Learned estimates of DFT results for materials that may not exist:

monoclinic ICuAsO4 (No. 14), at a temperature of 300 K | ML-DFT-r2SCAN | lattice thermal conductivity without isotope scattering: 2.7 W/(m·K)